Formula, Symmetry, System, Theory, Remark, Result
thulium telluride Tm2Te3, Fddd, H interstitial (H_i), "an ML model of the study of a defect (r2SCAN, against HSE06's band edges)", further charges may be stable, "defect's formation energy in mid-gap, under the growth that favours it 1.76 eV"
palladium silicide PdSi3, R-3m, (01-18) surface, ML-r2SCAN, -, surface energy 0.99 J/m²
calcium mercury oxide CaHg3O2, C2/m, vacant O site (VO), ML-HSE06, further charges may be stable, transition level above valence band (+1/0) 0.75 eV
ZrBa2K2Sb2Te2 (0 1 0), P21/c, -, ML-r2SCAN+rVV10, -, surface energy 0.36 J/m²
GaAs with an a-GaLaO3 overlayer, -, -, ML-r2SCAN with hybrid band edges, a learned potential made the glass; this method failed a lab check, electron barrier 1.40 eV
Ag2CdGe2O6, R-3, "neutral vacant O site (VO), O-rich", ML-HSE06, -, defect formation energy 3.19 eV
ScEr3SbH3Se3O7, P63mc, -, ML-HSE06, 4f levels left out, predicted band gap 2.21 eV
LiNdS2, R-3m, F on S's site, "an ML model of the study of a defect (r2SCAN+rVV10, against HSE06's band edges, with one trapped carrier's self-interaction removed)", further charges may be stable, "defect's formation energy in mid-gap, under the growth that favours it -0.27 eV"